Estimates for ideal, clean interfaces

{"compound": "P4/mmm TaRu(101) on top of P63/mmc Dy(0001)", "method": "estimated r2SCAN+rVV10", "work per unit area to separate the interface into two free surfaces [J/m^2]": 3.51}
{"compound": "Fm-3m HoS(100) on top of Fm-3m Pd(100)", "method": "estimated r2SCAN+rVV10", "work per unit area to separate the interface into two free surfaces [J/m^2]": 2.89}